Hg₂B₂F₇ (P1̄)
functional: ML-r²SCAN+rVV10
DOS at the Fermi level (SOC included): 0.07 per eV per atom

La2MnIrO6 (P21/c)
functional: ML-r2SCAN meta-GGA
DOS at the Fermi level (SOC included): 0.13 per eV per atom

Ir5GeAl4 (P4/mmm)
functional: ML-r2SCAN meta-GGA
DOS at the Fermi level (SOC included): 0.20 per eV per atom

Cs2Au (R-3m)
functional: ML-r2SCAN meta-GGA
DOS at the Fermi level (SOC included): 0.7 per eV per atom

MgPt₃Al₂ (P6/mmm)
functional: ML-r2SCAN meta-GGA
DOS at the Fermi level (SOC included): 0.22 per eV per atom

Ca₆P₂NS (P2₁/c)
functional: ML-r2SCAN meta-GGA
DOS at the Fermi level (SOC included): 0.18 per eV per atom

Ba₃Pd₄In₂ (C2/m)
functional: ML-r2SCAN meta-GGA
DOS at the Fermi level (SOC included): 0.52 per eV per atom

ScMoC2 (R-3m)
functional: ML-r2SCAN meta-GGA
DOS at the Fermi level (SOC included): 0.44 per eV per atom